Estimates for ideal, clean interfaces

* YPtSb(110) (F-43m) grown on AgInS2(110) (I-42d): ML-estimated r2SCAN+rVV10 ideal work of separation 1.4 J m⁻²
* I4/mmm TiH2(101) on P42/mnm TiO2(101): ML-estimated r2SCAN+rVV10 (remark: this method failed a lab check: work of separation) ideal work of separation 1.8 J m⁻²
* Ti5Si4(101) (P41212) grown on InGaSb2(100) (P-4m2) [zincblende (110)]: ML-estimated r2SCAN+rVV10 (remark: this method failed a lab check: work of separation) ideal work of separation 2 J m⁻²
* P21/m TaSe3(10-2) on Pm-3m MgPd(100): ML-estimated r2SCAN+rVV10 ideal work of separation 1.6 J m⁻²
* AuZn(111) (Pm-3m) grown on ZrSe2(0001) (P-3m1): ML-estimated r2SCAN+rVV10 (remark: this method failed a lab check: work of separation) ideal work of separation 0.7 J m⁻²
* K(100) (Im-3m) grown on Ti2O(01-11) (P-3m1): ML-estimated r2SCAN+rVV10 ideal work of separation 0.6 J m⁻²
* I4/mmm Ba2ZrO4(001) on P4/nmm LaSF(101): ML-estimated r2SCAN+rVV10 ideal work of separation 0.6 J m⁻²
* Pa(110) (I4/mmm) grown on Ni3P(110) (I-4): ML-estimated r2SCAN+rVV10 ideal work of separation 3.8 J m⁻²
* Ga(010)/zinc blende-type BN(110): ML-estimated r2SCAN+rVV10 (remark: this method failed its lab check) ideal work of separation 0.8 J m⁻²
* TiSb2(101) (I4/mcm) grown on LaVO4(010) (P21/c): ML-estimated r2SCAN+rVV10 (remark: this method failed a lab check: work of separation) ideal work of separation 0.9 J m⁻²
* Au(110) (Fm-3m) grown on KH(110) (Fm-3m): ML-estimated r2SCAN+rVV10 (remark: this method failed a lab check: work of separation) ideal work of separation 1.4 J m⁻²
* ZrSi2(021) (Cmcm) grown on CoSn2(101) (I4/mcm): ML-estimated r2SCAN+rVV10 ideal work of separation 1.7 J m⁻²
* Ir(111) (Fm-3m) grown on W(110) (Pm-3n): ML-estimated r2SCAN+rVV10 ideal work of separation 5.9 J m⁻²
* AuSn(0001) (P63/mmc) grown on PdGe(011) (Pnma): ML-estimated r2SCAN+rVV10 ideal work of separation 2 J m⁻²
* NbRuSb(100) (F-43m) grown on ScPtSb(100) (F-43m): ML-estimated r2SCAN+rVV10 ideal work of separation 3.7 J m⁻²
* YB6(110) (Pm-3m) grown on YGe(010) (Cmcm): ML-estimated r2SCAN+rVV10 ideal work of separation 2.5 J m⁻²
* Pnma Ni2Si(100) on I23 Bi12GeO20(100): ML-estimated r2SCAN+rVV10 (remark: this method failed a lab check: work of separation) ideal work of separation 1.2 J m⁻²
* TaGe2(10-11) (P6222) grown on ZrS(001) (P4/nmm): ML-estimated r2SCAN+rVV10 ideal work of separation 1 J m⁻²
* Ni3N(0001) (P6322) grown on Ta2Se(001) (P4/nmm): ML-estimated r2SCAN+rVV10 ideal work of separation 1.6 J m⁻²
* Cr(110)/Y2Si2O7(111): ML-estimated r2SCAN+rVV10 (remark: this method failed a lab check: a work of adhesion's change between two substrates) ideal work of separation 1.6 J m⁻²
* TiRu(111) (Pm-3m) grown on RbI(100) (Fm-3m): ML-estimated r2SCAN+rVV10 (remark: this method failed a lab check: work of separation) ideal work of separation 0.8 J m⁻²
* Pm-3n Nb3Sn(100) on P63/mmc NiSb(10-10): ML-estimated r2SCAN+rVV10 ideal work of separation 2.7 J m⁻²
* ZrSiSe(001) (P4/nmm) grown on Au(110) (Fm-3m): ML-estimated r2SCAN+rVV10 ideal work of separation 0.9 J m⁻²
* Zr3AlN(001) (Cmcm) grown on Ti8Se3(20-1) (C2/m): ML-estimated r2SCAN+rVV10 ideal work of separation 3.5 J m⁻²
* ZrTe(11-20) (P-6m2) grown on MoSi2(001) (I4/mmm): ML-estimated r2SCAN+rVV10 ideal work of separation 2.1 J m⁻²
* SiGe(110) (F-43m) grown on TiNb3O6(10-11) (R-3): ML-estimated r2SCAN+rVV10 ideal work of separation 1.6 J m⁻²
* Al(111)/MgO(110): ML-estimated r2SCAN+rVV10 (remark: this method failed a lab check: a work of adhesion's change between two substrates) ideal work of separation 1.9 J m⁻²
* Co2MnSi(110) (Fm-3m) grown on Cu3Al(001) (Pmmn): ML-estimated r2SCAN+rVV10 ideal work of separation 3.2 J m⁻²
* Ti3AlN(100) (Pm-3m) grown on CaF2(110) (Fm-3m): ML-estimated r2SCAN+rVV10 (remark: this method failed a lab check: work of separation) ideal work of separation 0.8 J m⁻²
* ZrIr3(100) (Pm-3m) grown on SrSnO3(010) (Pnma): ML-estimated r2SCAN+rVV10 (remark: this method failed a lab check: work of separation) ideal work of separation 3.5 J m⁻²
* TmTl(111) (Pm-3m) grown on BaO2(001) (I4/mmm): ML-estimated r2SCAN+rVV10 (remark: this method failed a lab check: work of separation) ideal work of separation 2.5 J m⁻²
* TiAlN2(001) (P4/mmm) [rock salt (100)] grown on LaRh(111) (Cmcm): ML-estimated r2SCAN+rVV10 ideal work of separation 2.1 J m⁻²